Estimates, from a fitted model

# ML-estimated Debye temperature [K]; ML-estimated bulk modulus [GPa]; ML-estimated modulus of rigidity [GPa]; ML-estimated total thermal conductivity [W/mK]; ML-estimated atomic volume Ω [Å³]
cesium tin arsenide (CsSn<sub>2</sub>As<sub>2</sub>) is 178, 29, 16.3, 2.6, 31.9
Sn<sub>2</sub>Cu<sub>2</sub>V<sub>6</sub>Dy<sub>2</sub>La<sub>3</sub> is 241, 72, 30.7, 2.0, 21.3
sodium lithium beryllium antimonide (Na<sub>4</sub>Li<sub>6</sub>BeSb<sub>4</sub>) is 292, 27, 20.4, 2.2, 21.6
ZrTaNbN3 is 595, 290, 177, 21, 11.06
intermetallic Co<sub>0.99</sub>Ni<sub>0.01</sub> is 458, 190, 79, 140, 11.06
titanium nickel boride (Ti<sub>0.5</sub>Ni<sub>0.5</sub>B<sub>1.97</sub>) is 868, 220, 162, 31, 8.18
CsLiSe (P4/nmm) is 190, 21, 12.4, 1.0, 29.3
AgSb6S9 is 201, 30, 15.2, 0.9, 24.3